Estimates, from a fitted model

For each compound: ML-estimated formation enthalpy [eV/atom]; ML-estimated mean atomic volume [Å³]; ML-estimated bulk modulus [GPa]
AsSBr is -0.34, 26.1, 14.5
ZnWN2 is -0.47, 10.14, 266
Zn2TeH2O5 is -1.4, 11.89, 44.1
ScH3 is -0.52, 7.72, 89
SClOF7 is -1.3, 14.62, 9.6
NaAlH2SiO5 (space group Imma) is -2.5, 9.81, 71
SPd3 is -0.22, 15.02, 134
AgCl4 is -0.29, 25.6, 14.6